Machine-learning estimates, not calculations

Ti₃AlN(110) [Pm3̄m]/Pd₇Se₂(001) [P2₁/c] interface; ML-predicted r2SCAN+rVV10; work of separation W_sep: 4.26 J m-2
P4/nmm NdOBr(001) on P63mc CdS(10-10); ML-predicted r2SCAN+rVV10; work of separation W_sep: 0.28 J m-2
indium(101) [I4/mmm]/titanium(0001) [P6₃/mmc] interface; ML-predicted r2SCAN+rVV10; work of separation W_sep: 2.73 J m-2
platinum(111) [Fm3̄m]/lanthanum oxyselenide (0001) [P3̄m1] interface; ML-predicted r2SCAN+rVV10 (remark: this method failed a lab check: work of separation); work of separation W_sep: 1.44 J m-2
titanium trialuminide (112) [I4/mmm]/Gd₂BiO₂(101) [I4/mmm] interface; ML-predicted r2SCAN+rVV10; work of separation W_sep: 1.3 J m-2
yttrium diboride (101̄0) [P6/mmm]/PdCoO₂(011̄2) [R3̄m] interface; ML-predicted r2SCAN+rVV10; work of separation W_sep: 3.92 J m-2
Y₃Ge₅(011) [Fdd2]/barium titanate (100) [Amm2] interface; ML-predicted r2SCAN+rVV10 (remark: this method failed a lab check: work of separation); work of separation W_sep: 1.95 J m-2
platinum manganese (001) [P4/mmm]/Zr₃Ge(100) [P4₂/n] interface; ML-predicted r2SCAN+rVV10; work of separation W_sep: 3.66 J m-2
platinum digermanide (110) [Pnnm]/cesium(100) [Im3̄m] interface; ML-predicted r2SCAN+rVV10; work of separation W_sep: 1.11 J m-2
magnesium(0001)/B-type pentoxide-type niobium pentoxide (111) stack; ML-predicted r2SCAN+rVV10 (remark: this method failed a lab check: a work of adhesion's change between two substrates); work of separation W_sep: 1.47 J m-2
P42/mnm IrO2(110) on Fm-3m LiF(100); ML-predicted r2SCAN+rVV10 (remark: this method failed a lab check: work of separation); work of separation W_sep: 1.04 J m-2
pentatitanium trisilicide (101̄0) [P6₃/mcm]/Si₃Ge(110) [P4̄m2] [diamond structure (100)] interface; ML-predicted r2SCAN+rVV10 (remark: this method failed a lab check: work of separation); work of separation W_sep: 3.57 J m-2
titanium nitride (001)/rock salt-type zirconium carbide (110) stack; ML-predicted r2SCAN+rVV10 (remark: this method has passed no lab check, and failed one on pairs that react); work of separation W_sep: 2.58 J m-2
cerium(001)/CrB-type tantalum monoboride (101) stack; ML-predicted r2SCAN+rVV10 (remark: this method has passed no lab check, and failed one on pairs that react); work of separation W_sep: 3.4 J m-2
PtGeSe(010) [Pca2₁]/praseodymium oxybromide (001) [P4/nmm] interface; ML-predicted r2SCAN+rVV10; work of separation W_sep: 0.48 J m-2
Sn(100) on NiGe(210) (MnP structure); ML-predicted r2SCAN+rVV10 (remark: this method has passed no lab check, and failed one on pairs that react); work of separation W_sep: 1.75 J m-2